Estimated by a model fitted to DFT

We ran surrogate r²SCAN+rVV10 on a cubic Nb3Te (110)/orthorhombic CaAg (010) stack and found that its W_sep is 2 J m⁻².